# Values estimated by a neural network for known or invented materials (not calculations)

When CaSnO3 (001) covered by Cd (0001) is calculated with ML-r2SCAN+rVV10 with HSE06 band edges, the Schottky barrier to the conduction band is 0.6 eV.

When α-cristobalite-type SiO2 (101) covered by Ag (111) is calculated with ML-r2SCAN+rVV10 with HSE06 band edges, the Schottky barrier to the conduction band is 3.6 eV.

When Cd(0001) on TiO2-ended SrTiO3(001) (cubic perovskite structure) is calculated with ML-r2SCAN+rVV10 with HSE06 band edges, the Schottky barrier to the conduction band is 0.2 eV.

When HfGeO4 (001) covered by Ir (111) is calculated with ML-r2SCAN+rVV10 with HSE06 band edges, the Schottky barrier to the conduction band is 2.4 eV.

When LaGaO3 (100) covered by Co (0001) is calculated with ML-r2SCAN+rVV10 with HSE06 band edges, the Schottky barrier to the conduction band is 2.0 eV.

When CaF2 (111) covered by Tl (0001) is calculated with ML-r2SCAN+rVV10 with HSE06 band edges, the Schottky barrier to the conduction band is 3.2 eV.

We ran ML-r2SCAN+rVV10 with HSE06 band edges on Ti-terminated PbTiO3 (100) covered by W (110) and found that its Schottky barrier to the conduction band is 0.4 eV.

When SrF2 (110) covered by Os (0001) is calculated with ML-r2SCAN+rVV10 with HSE06 band edges, the Schottky barrier to the conduction band is 4.2 eV.

We ran ML-r2SCAN+rVV10 with HSE06 band edges on SrF2 (111) covered by Na (110) and found that its Schottky barrier to the conduction band is 1.6 eV.

When SnO2-terminated BaSnO3 (001) covered by Al (001) is calculated with ML-r2SCAN+rVV10 with HSE06 band edges, the Schottky barrier to the conduction band is -0.6 eV.

We ran ML-r2SCAN+rVV10 with HSE06 band edges on Tl(0001) on SrHfO3(001) (orthorhombic perovskite structure) and found that its Schottky barrier to the conduction band is 2.0 eV.

When YF3 (001) covered by Bi (0001) is calculated with ML-r2SCAN+rVV10 with HSE06 band edges, the Schottky barrier to the conduction band is 4.4 eV.

We ran ML-r2SCAN+rVV10 with HSE06 band edges on NaCl (001) covered by Co (0001) and found that its Schottky barrier to the conduction band is 2.9 eV.

We ran ML-r2SCAN+rVV10 with HSE06 band edges on LiF (110) covered by Sb (0001) and found that its Schottky barrier to the conduction band is 6.4 eV.

When Cu3Au(111) on GeO2(101) (rutile structure) is calculated with ML-r2SCAN+rVV10 with HSE06 band edges, the Schottky barrier to the conduction band is 0.6 eV.

When rutile-type GeO2 (100) covered by Sn (100) is calculated with ML-r2SCAN+rVV10 with HSE06 band edges, the Schottky barrier to the conduction band is -0.3 eV.

We ran ML-r2SCAN+rVV10 with HSE06 band edges on rutile-type TiO2 (101) covered by Pd (001) and found that its Schottky barrier to the conduction band is 0.8 eV.

When BaF2 (111) covered by In (101) is calculated with ML-r2SCAN+rVV10 with HSE06 band edges, the Schottky barrier to the conduction band is 3.0 eV.

When MoO3 (100) covered by In (101) is calculated with ML-r2SCAN+rVV10 with HSE06 band edges, the Schottky barrier to the conduction band is 0.4 eV.

When LaInO3 (001) covered by Mo (110) is calculated with ML-r2SCAN+rVV10 with HSE06 band edges, the Schottky barrier to the conduction band is 0.8 eV.

When SnO2 (110) covered by Ni (111) is calculated with ML-r2SCAN+rVV10 with HSE06 band edges, the Schottky barrier to the conduction band is -0.1 eV.

When Ir(001) on Na2O(110) (antifluorite structure) is calculated with ML-r2SCAN+rVV10 with HSE06 band edges, the Schottky barrier to the conduction band is 1.0 eV.

When rutile-type GeO2 (110) covered by In (101) is calculated with ML-r2SCAN+rVV10 with HSE06 band edges, the Schottky barrier to the conduction band is 0.4 eV.

We ran ML-r2SCAN+rVV10 with HSE06 band edges on Ag(001) on ZnWO4(010) (wolframite structure) and found that its Schottky barrier to the conduction band is 0.5 eV.

We ran ML-r2SCAN+rVV10 with HSE06 band edges on YTaO4 (010) covered by Pt (111) and found that its Schottky barrier to the conduction band is 1.9 eV.

When diamond-type C (001) covered by Rh (111) is calculated with ML-r2SCAN+rVV10 with HSE06 band edges, the Schottky barrier to the conduction band is 4.5 eV.

When La2SiO5 (−101) covered by Pt3Sn (111) is calculated with ML-r2SCAN+rVV10 with HSE06 band edges, the Schottky barrier to the conduction band is 3.5 eV.

We ran ML-r2SCAN+rVV10 with HSE06 band edges on La(111) on Ta2O5(100) (B-type pentoxide structure) and found that its Schottky barrier to the conduction band is 0.6 eV.

When BaSO4 (001) covered by Pb (001) is calculated with ML-r2SCAN+rVV10 with HSE06 band edges, the Schottky barrier to the conduction band is 4.0 eV.

When α-cristobalite-type SiO2 (111) covered by Os (0001) is calculated with ML-r2SCAN+rVV10 with HSE06 band edges, the Schottky barrier to the conduction band is 5.0 eV.

We ran ML-r2SCAN+rVV10 with HSE06 band edges on Au(001) on TeO2(100) (paratellurite structure) and found that its Schottky barrier to the conduction band is 2.1 eV.

When YOF (0001) covered by Cd (0001) is calculated with ML-r2SCAN+rVV10 with HSE06 band edges, the Schottky barrier to the conduction band is 2.7 eV.